Machine-learning estimates for materials that may not exist.

## MgCrSiBiO6 (C2/c), (11-3) surface, from the bulk band edges
ML-r2SCAN results
valence band maximum below the vacuum level: 6.05 eV

## Rb2TeO3 (C2/m), (100) surface, from the bulk band edges
ML-r2SCAN results
valence band maximum below the vacuum level: 4.65 eV